Rough figures, taken from calculations and perturbed at random

Within approximate HSE06, a nearest-neighbor pair of substitutional Sr on the La sublattice and N at an O site in rhombohedral perovskite LaAlO3 is found to have a binding energy (positive if they attract) (N_O(0) + Sr_La(-1) → N_O–Sr_La(-1)) of 0.48 eV.
The Ga_Zr-La_Zr complex in monoclinic ZrO2 (P21/c) was studied in approximate HSE06 (remark: the host may rearrange around Ga_Zr–La_Zr(+1); a lower state of Ga_Zr–La_Zr(+1) may be missing; the host may rearrange around Ga_Zr(+1)), where its binding energy (positive if they attract) (Ga_Zr(+1) + La_Zr(0) → Ga_Zr–La_Zr(+1)) equals 1.84 eV.
The F_O substitutional defect paired with substitutional Mg on the In site at nearest-neighbour distance in bixbyite In2O3 was studied in approximate HSE06, where its binding energy for F_O(+1) + Mg_In(-1) → F_O–Mg_In(0) equals 0.72 eV.
Within approximate HSE06, the first-neighbour pair formed by Be occupying one Ga site and the N_O substitutional defect in β-Ga2O3 (remark: Be_Ga–N_O(+2) has rearranged away from the named sites; the host may rearrange around Be_Ga–N_O(+2); the host may rearrange around Be_Ga–N_O(+3)) is found to have a ε(+3/+2) − E_V of 1.37 eV.
Within approximate HSE06, a Si atom occupying a La site paired with an extra, interstitial O atom in hexagonal La2O3 (P-3m1) is found to have a binding energy (positive if they attract) (Si_La(+1) + O_i(+1) → Si_La–O_i(+2)) of 0.18 eV.
The La_Hf substitutional defect paired with the Si_Hf substitutional defect at nearest-neighbour distance in polar orthorhombic HfO2 was studied in approximate HSE06, where its 0/-1 thermodynamic level (from VBM) equals 0.91 eV.
Interstitially diffusing Cr in charge state +3 in Sc2O3 (bixbyite, unpaired electrons: 3) was studied in approximate r2SCAN (remark: r2SCAN's barrier changed by -0.40 eV from the smaller supercell to the larger, so it may not be converged in the cell's size), where its long-range migration barrier (in all three dimensions) equals 2.4 eV.
The N_Se-V_W pair in 2H-WSe2 (P63/mmc) was studied in approximate HSE06 (remark: N_Se–v_W(0) is lower with its parts further apart), where its 0/-1 ionization level above the VBM equals 0.87 eV.
The nearest-neighbour configuration of the La_Al substitutional defect and a single Zr atom replacing Al in α-Al2O3 was studied in approximate HSE06 (remark: some electrons of La_Al–Zr_Al(-2) may be the host's own), where its transition level for -1/-2 relative to the VBM equals 7.46 eV.
Within approximate HSE06, vacancy-mediated oxygen diffusion in Si (Fd-3m) (diamond-cubic, on Si's site, paired with a vacancy of Si, charge -1, unpaired electrons: 1) (remark: The program warned of excitonic_instability at the lowest form or on the highest hop, so an electronic state may not be the lowest; In HSE06 the form with 3 unpaired electrons is 0.09 eV lower, and its own barrier is 2.28 eV) is found to have a rate-limiting migration barrier (in all three dimensions) of 1.71 eV.
P on In's site next to Si on In's site in zinc-blende InP was studied in approximate HSE06, where its charge transition level (+2/+1) below the conduction band minimum equals 1.23 eV.
Within approximate HSE06, the F-on-C substitution paired with the P_Si substitutional defect at nearest-neighbour distance in 4H-SiC is found to have a binding energy (positive if they attract) (Fermi level at the valence band's top) of -1.69 eV.
Within approximate HSE06, a Li_Ga substitution next to O at a N site in wurtzite GaN is found to have a 0/-1 level, VBM-referenced of 1 eV.
Within approximate r2SCAN, diffusing Co interstitials in charge state +2 in InGaZnO4 (ordered crystalline, unpaired electrons: 3) is found to have a rate-limiting migration barrier (along [0 1 0]) of 0.1 eV.
The nearest-neighbour pair of As substituting for Ge and the H_i defect in rutile GeO2 (P42/mnm) was studied in approximate HSE06, where its binding energy of the neutral pair equals 0.82 eV.
Within approximate r2SCAN, interstitial Sb diffusion in WS2 (P63/mmc) (bulk 2H, charge 0, unpaired electrons: 1) (remark: r2SCAN's barrier changed by -0.34 eV from the smaller supercell to the larger, so it may not be converged in the cell's size) is found to have an activation energy for migration (within the (0 0 1) plane) of 0.77 eV.